Mg2ThTe4 [Pnma, orthorhombic]; ML-r2SCAN+rVV10; isotropic average of the lattice thermal conductivity tensor at room temperature without isotopic disorder (phonon Boltzmann equation, r2SCAN meta-GGA): 1.1 W/m-K